Surrogate-model predictions for real and hypothetical materials.

Within ML-r2SCAN+rVV10, tetragonal ZnSnAs₂(110) deposited on cubic Ag₂O(110) (remark: this method failed a lab check) is found to have a work of separation of 1.40 J/m².